At the ML-r2SCAN with HSE06's shift level, a-Sn₀.₄₁Si₀.₂₇Ga₀.₁₈Ge₀.₁₄O₁.₉₁ (remark: a learned potential made the glass; this method failed a lab check) shows an estimated Tauc-plot optical bandgap of 3.26 eV. At the ML-DFT-r2SCAN level, a (001)-oriented tetragonal Zn₂AlBi surface (space group P4/nmm, No. 129) shows a surface energy per unit area of 0.16 J m⁻². According to ML-r2SCAN with hybrid band edges, the a-Zr₀.₅Mg₀.₅O₁.₀₉N₀.₂₇–4H-SiC interface (remark: a learned potential made the glass; this method failed a lab check) has an electron injection barrier of 0.06 eV. At the ML-DFT-r2SCAN level, the V_Sr⁰ defect in monoclinic Cs₂SrAs₂O₇ (space group C2/c, No. 15) (Sr-rich growth conditions) shows a defect formation enthalpy ΔHf of 11.53 eV.